Output of a DFT surrogate for possibly hypothetical materials:

| Crystal | Space group | System | Theory | Result |
|---|---|---|---|---|
| Hf2Mg4Al3C3 | C2/c | neutral C vacancy, C-rich | ML-DFT-r2SCAN | formation energy E$_f$ 1.85 eV |
| orthorhombic SbPSe$_3$ | Pnma | - | ML-r2SCANh | E$_{form}$ -0.11 eV atom⁻¹ |